Surrogate-model predictions

estimated DFT-HSE06 gives the Al–H complex (Al_C–H_i) in 4H-SiC (remark: shallow levels aren't counted) a (2+/+) level relative to the valence band maximum of 0.32 eV.
ML-DFT-HSE06 gives the B–Ga complex (BAl–GaAl) in α-Al2O3 (remark: shallow levels aren't counted) a (0/2−) level relative to the valence band maximum of 7.02 eV.
ML-predicted DFT-r2SCAN predicts that Mo hopping between interstitial positions in rhombohedral LaAlO3 (q=+4) has a migration barrier of 2.82 eV.
ML-predicted DFT-HSE06 predicts that the La–O complex (La_Hf–O_i) in monoclinic HfO2 (remark: shallow levels aren't counted) has a (−/3−) level relative to the valence band maximum of 2.69 eV.
ML-estimated DFT-HSE06 gives Ti on Sn's site next to W on Sn's site in rutile SnO2 (P42/mnm) a complex binding energy (neutral pair from neutral constituents, energy released on pairing) of 0.12 eV.
ML-estimated DFT-HSE06 predicts that the As–Mo complex (AsN–MoGa) in wurtzite GaN has a complex binding energy (As_N^× + Mo_Ga^•• ⇌ (As_N-Mo_Ga)^••, energy released on pairing) of 0.48 eV.
ML-estimated DFT-HSE06 predicts that the Sr–Ti complex (SrB–TiB) in h-BN (remark: shallow levels aren't counted) has a donor ionization energy (+/0) of 3.98 eV.
estimated DFT-HSE06 gives the Al–Li complex (Al_In–Li_i) in cubic In2O3 a complex binding energy (neutral pair from neutral constituents, energy released on pairing) of 0.2 eV.